Estimates, from a fitted model

compound | ML-estimated fundamental band gap [eV]
Ca2.96Cd0.04Cu2Cl2O4 1.42
Li2AlCrSe4 1.57
Sb0.2As0.8 (P3_121, No. 152) 0.87
Al0.77In0.23N (P6_3mc, No. 186) 4.05
Gd2TiCuO6 (P2_1/c, No. 14) 1.95
Bi1.53Sb0.47Se3 (Pnma, No. 62) 0.81
Ba2As1.7Bi0.3Se5 1.33
BiFe0.73Ni0.27O3 2.21
Ba8Mg3Zr3S18 2.39
Si0.05Sn0.95S 1.23
Li2W0.96Cr0.04O4 4.20
Ag0.06Pb0.34Ca0.3Sr0.3MoO4 3.20
Ho3Yb3Ge2S9Se2 1.60
EuMoO4 2.37
Sr2SiTe2S2 2.11
ErO6TiV 2.85